Estimated by a model fitted to DFT

Task: estimate the estimated HSE06 result for the 1NN complex of Ag at a site normally held by Hf with a single Sr atom replacing Hf in polar orthorhombic HfO2 (remark: shallow levels aren't counted).
Answer: -2/-3 ionization level above the VBM 1.58 eV

Q: What does surrogate HSE06 give for a complex of substitutional molybdenum on the carbon sublattice and a nitrogen interstitial in 4H-SiC (remark: shallow levels aren't counted)?
A: The 0/-1 level, VBM-referenced is 2.63 eV.